Machine-learning estimates, not calculations

Within estimated r²SCAN+rVV10, a cubic BaNbO<sub>3</sub>(100)/fluorite ThO<sub>2</sub>(111) junction (remark: this method failed a lab check: work of separation) is found to have a work of separation of 1.11 J/m². a rhombohedral Ni<sub>3</sub>S<sub>2</sub>(10-11)/bcc V(100) junction was studied in estimated r²SCAN+rVV10, where its work of separation equals 3.59 J/m². Cmcm NiB(111) on C2/m As2Te3(001) was studied in estimated r²SCAN+rVV10 (remark: this method failed a lab check: work of separation), where its work of separation equals 0.83 J/m². Zr(0001) on B-terminated MoB<sub>2</sub>(0001) was studied in estimated r²SCAN+rVV10 (remark: this method has passed no lab check, and failed one on pairs that react), where its work of separation equals 5.79 J/m². a tetragonal Hf<sub>2</sub>Ge(112)/fcc Pd(111) junction was studied in estimated r²SCAN+rVV10, where its work of separation equals 4.7 J/m². an α-Pt<sub>2</sub>Si(101)/orthorhombic YSi(001) junction was studied in estimated r²SCAN+rVV10, where its work of separation equals 2.8 J/m². Within estimated r²SCAN+rVV10, R-3m RbLaO2(10-14) on P-3m1 AgScSe2(10-14) is found to have a work of separation of 1.04 J/m². I4/mmm SnF4(001) on Fm-3m SrF2(111) was studied in estimated r²SCAN+rVV10, where its work of separation equals 0.19 J/m².